We used a machine-learned model to estimate what the named method would give for every value below; these are not calculations or measurements. Some random noise has been added.

For the defect binding energy (pair and separate parts all uncharged, positive means bound) of the nearest-neighbour configuration of Cu occupying one Si site and S substituting for Ge in SiGe, ML-estimated HSE06 yields 2.30 eV.
Note on a dopant-vacancy complex of composition In3V in Ge (Fd-3m) with the F interstitial attached: interstitial detachment energy (cost of moving the added interstitial far from the cluster, all species neutral) with ML-estimated HSE06 is 2.2 eV.
ML-estimated HSE06 puts the total binding energy (energy released on assembling the neutral cluster from isolated neutral defects) for a vacant site bordered by one N and two Mg in substitutional positions in Si at about 5.5 eV.
For the Sb_Ge substitutional defect adjacent to substitutional In on the Ge site in SiGe, ordered as zinc blende (the real alloy is random), the binding energy (separated minus paired, all defects neutral) expected from ML-estimated HSE06 is 1.14 eV.
The ML-estimated HSE06 number for the stepwise interstitial binding energy of a complex of one vacancy and four S on adjoining lattice sites in germanium after capturing a single O interstitial (remark: all defects neutral) is 1.0 eV.
For a pair of adjacent defects in germanium comprising one Mn atom in an interstitial position and W at an interstitial site, the ML-estimated HSE06 neutral-pair binding energy is 1.87 eV.
For a complex of Pt on the Si sublattice and the Au interstitial at nearest-neighbour separation in silicon, ML-estimated HSE06 gives the neutral-pair binding energy (positive when the pair is more stable than its separate neutral parts) as 1.4 eV.
Using ML-estimated HSE06, we find that the total complex binding energy (summed formation energies of the neutral constituents minus that of the neutral cluster) for a cluster of three P substituted next to a vacancy in Si is 5.13 eV.
The pair dissociation energy (energy needed to split the neutral pair into isolated neutral defects) that ML-estimated HSE06 assigns to a single S interstitial in the first coordination shell of the Mn interstitial in germanium is 1.8 eV.
Here the binding energy (energy released when two neutral defects form a neutral pair) for the nearest-neighbour configuration of substitutional Nb on the Ge site and substitutional W on the Si site in SiGe, ordered as zinc blende (the real alloy is random) is given by ML-estimated HSE06 as 2.06 eV.
If you need the pairing energy (isolated neutral defects minus neutral pair, positive if bound) for Si containing Co occupying one Si site and an extra Ti atom between lattice sites as nearest neighbours, ML-estimated HSE06 gives about 2.1 eV.
The short answer is that the ML-estimated HSE06 binding energy (separated minus paired, all defects neutral) for Pt on the Ge sublattice next to Mn at an interstitial site in SiGe is about 1.6 eV.
For Li at an interstitial site and substitutional P side by side in germanium (remark: all defects neutral), ML-estimated HSE06 gives the pairwise binding energy as 0.41 eV.
The value we adopt for the ML-estimated HSE06 defect-pair binding energy of SiGe with the Co_Ge substitutional defect sitting right next to B substituting for Ge (remark: all defects neutral) is 0.2 eV.
If you need the binding energy (neutral pair relative to its separate neutral parts, positive if bound) for the As_Si substitutional defect directly beside a single Fe interstitial in SiGe, ML-estimated HSE06 gives 0.3 eV.
ML-estimated HSE06 predicts the neutral-pair binding energy for a single vacancy in the first coordination shell of an interstitial Mo atom in Si to be 3.2 eV.
What does ML-estimated HSE06 give for the neutral-state binding energy of a substitutional Nb atom and the Ru_i defect in adjacent positions in the germanium lattice? 1.78 eV.
Note that the ML-estimated HSE06 pair binding energy (neutral charge states, negative if unbound) for a complex of the Sr_Si substitutional defect and Sn on the Ge sublattice at nearest-neighbour separation in SiGe is 0.2 eV.
